| crystal | space group | case | method | formation enthalpy [eV] |
|---|---|---|---|---|
| Sc4C3 | R-3m | neutral C vacancy, C-rich | ML-r2SCAN meta-GGA | 1.33 |